Neural-network predictions for materials that may not exist (not first-principles results)

With ML-HSE06+SOC, we obtain for the Al0.8125Ga0.1875As0.125Sb0.875/In0.125Al0.4375Ga0.4375P heterojunction on a (001) InP substrate (remark: this method failed a lab check) a valence-band edge of the first layer above that of the second layer of 0.8 eV.